crystal  symmetry  system  functional  meta-GGA (r2SCAN) adsorption energy for *H [eV]
Li-Ir compound Li3Ir5  Cmmm  (221)-oriented surface  ML-r²SCAN  -0.90